Task: estimate the ML-RPBE result for the (111) surface of YAuMg (F-43m).
Answer: RPBE ΔE_ads(*C) 2.66 eV

Q: What does ML-DFT (r2SCAN) give for W42Tc6Si11 (P4mm)?
A: The estimated bandgap energy is 0.00 eV.

Task: estimate the ML-DFT (r2SCAN) result for CaCu2O3 (Pmmn).
Answer: bulk modulus B 82 GPa

Q: What does ML-HSE06 with spin–orbit coupling give for the interface of In0.3125Al0.25Ga0.4375As with GaSb0.625As0.375 on InP(001) (remark: this method failed a lab check)?
A: The hole barrier from In0.3125Al0.25Ga0.4375As into GaAs0.375Sb0.625 is -0.58 eV.

Q: What does ML-r2SCAN+rVV10 give for a dilute solid solution of silicon in carbon (C) (P6_3/mmc, hexagonal)?
A: The enthalpy of solution from the pure element is 4.62 eV.

Task: estimate the ML-r2SCAN+rVV10 result for LaGeO2N (C2/c, monoclinic).
Answer: electron effective mass 0.52 m0

Task: estimate the ML-r2SCAN+rVV10 result for monoclinic Al2O3(100) grown on TeO2(101) (remark: this method failed a lab check).
Answer: work of separation (WoS) 0.59 J/m^2

Q: What does ML-DFT (r2SCAN) give for La2Cu3AgP22 (P2_1, monoclinic)?
A: The effective mass (holes) is 1.26 m0.

Task: estimate the ML-DFT (r2SCAN) result for LaCe2Sb2Pd19 (P4/mmm, tetragonal).
Answer: shear modulus of elasticity 47.2 GPa

Task: estimate the ML-DFT (r2SCAN) result for KRh2HgPb5 (P21/c).
Answer: shear modulus of elasticity 14.0 GPa

Task: estimate the ML model of a dielectric-dependent hybrid with spin–orbit coupling result for β-Al0.5In0.25Ga1.25O3/β-AlIn0.25Ga0.75O3 on β-Al1.25In0.25Ga0.5O3(−201) (remark: this method failed a lab check).
Answer: electron barrier from β-Al0.5In0.25Ga1.25O3 into β-AlIn0.25Ga0.75O3 0.37 eV

Task: estimate the ML-DFT (r2SCAN) result for Lu3SbO3 (C2/m).
Answer: effective mass (holes) 0.283 m0

Task: estimate the ML-hybrid DFT (HSE06) result for amorphous La60Sb40 oxide (remark: a learned potential made the glass).
Answer: estimated electronic band gap taking tail states into account 4.35 eV

Q: What does ML-HSE06 with spin–orbit coupling give for In0.25Ga0.75As0.4375P0.5625/Zn0.4375Cd0.3125Mg0.25Se0.625Te0.375 on GaAs(001) (remark: this method failed a lab check)?
A: The hole barrier from In0.25Ga0.75As0.4375P0.5625 into Zn0.4375Cd0.3125Mg0.25Se0.625Te0.375 is 0.06 eV.

Task: estimate the ML-hybrid DFT (HSE06) result for CuMn2WO6 (P1).
Answer: high-frequency dielectric constant 5.05

Task: estimate the ML-r2SCAN+rVV10 result for CdSnP2(100) grown on InGaSb2(100) [zincblende (110)] (remark: this method failed a lab check).
Answer: work of separation (WoS) 0.91 J/m^2

Q: What does ML-DD-RSH-CAM give for a Zn-for-Ga substitution (Zn(Ga)) in ordered Ga0.25Al0.75N (Pm, monoclinic) (remark: further charges may be stable)?
A: The (-/0) thermodynamic transition level above the valence band edge is 1.34 eV.

Task: estimate the ML-DFT (r2SCAN) result for ErFe3B2 (P6/mmm, hexagonal).
Answer: shear modulus of elasticity 104 GPa

Q: What does ML-r2SCAN+rVV10 give for sodium tetrachloromercurate (Na2HgCl4) (Cmmm, orthorhombic)?
A: The bulk modulus B is 22.3 GPa.

Task: estimate the ML-r2SCAN+rVV10 result for non-crystalline 94.2SiO2-5.8K2O (mol%) (remark: a learned potential made the glass).
Answer: ρ 2.23 g cm⁻³

Task: estimate the ML-HSE06 with spin–orbit coupling result for GaSb/Al0.4375Ga0.5625As0.25Sb0.75 on InAs(001) (remark: this method failed a lab check).
Answer: electron barrier from GaSb into Al0.4375Ga0.5625As0.25Sb0.75 0.14 eV

Task: estimate the ML model of a learned potential result for non-crystalline Si14As14S57Se15.
Answer: ρ 2.47 g cm⁻³

Task: estimate the ML-r2SCAN+rVV10 result for the (110) surface of MgGa2Te4 (Pc).
Answer: ionization energy 5.57 eV

Task: estimate the ML-DFT (r2SCAN) result for Mn2Fe2BSb2 (I4/m, tetragonal).
Answer: formation energy -0.05 eV/atom

Q: What does ML-r2SCAN+rVV10 give for a dilute solid solution of molybdenum in antimony (Sb) (R-3m, rhombohedral)?
A: The enthalpy of solution from the pure element is 2.26 eV.

Q: What does ML-r2SCAN+rVV10 with HSE06 band edges give for Na(110) on ZnF2(110) (rutile structure)?
A: The φ_Bn is 0.37 eV.

Q: What does an ML model of a dielectric-dependent hybrid with spin–orbit coupling give for the interface of β-AlGaO3 with β-In0.5Al1.5O3 on β-Al1.5Ga0.5O3(010) (remark: this method failed a lab check)?
A: The electron barrier from β-AlGaO3 into β-Al1.5In0.5O3 is -0.45 eV.

Task: estimate the ML-r2SCAN+rVV10 result for a Ba(110) coating on Si3N4(10−10) (β-silicon nitride structure) (remark: this method failed a lab check).
Answer: interfacial cleavage energy 2.31 J/m^2

Task: estimate the ML-r2SCAN+rVV10 with HSE06 band edges result for Mg3Sb2(0001) contacted by Os(0001), lattice match 2 (remark: this method failed a lab check).
Answer: φ_Bn -0.30 eV

Q: What does ML-r2SCAN with HSE06 band edges give for a missing Sc atom (v(Sc)) in SrScInO4 (Pca2_1, orthorhombic) (remark: further charges may be stable)?
A: The (0/+) thermodynamic transition level above the valence band edge is 1.16 eV.

Task: estimate the ML-DFT (r2SCAN) result for GaTaO4 (Pnc2).
Answer: ε_s 23.8

Q: What does ML-DFT (r2SCAN) give for Zr2Ta2Ir5 (P4/mbm, tetragonal)?
A: The bulk modulus B is 253 GPa.